Estimates for ideal, clean interfaces

ML-estimated r²SCAN+rVV10 run on Cu₃TaSe₄ (100) [P4̄3m] with a BaZrN₂ (001) [P4/nmm] overlayer finished: W_sep = 1.3 J/m²
ML-estimated r²SCAN+rVV10 run on ZnO (101̄0) (wurtzite type)/TiAl (101) interface (remark: this method failed a lab check: a work of adhesion's change between two substrates) finished: W_sep = 2.4 J/m²
ML-estimated r²SCAN+rVV10 run on Pm-3m NbO(100) on I4/mmm Cs2HgO2(001) (remark: this method failed a lab check: work of separation) finished: W_sep = 1.9 J/m²
ML-estimated r²SCAN+rVV10 run on AlGaN₂ (100) [Pmc2₁] [wurtzite (11-20)] with a Ra (100) [Im3̄m] overlayer (remark: this method failed a lab check: work of separation) finished: W_sep = 1.3 J/m²